Estimates, from a fitted model

Columns: ML-estimated ionization energy IE [eV]; ML-estimated static dielectric constant; ML-estimated Debye temperature [kelvins]; ML-estimated band gap [electron volts]; ML-estimated thermal conductivity [W/mK]
Li8FeCl10, 6.03 7.3 344 3.76 1.5
Yb2TiO5, 5.80 18.1 422 3.92 3.4